hexagonal Fe₃PdSn₂ (P6/mmm, No. 191) | ML-r²SCAN | bulk modulus K 118 GPa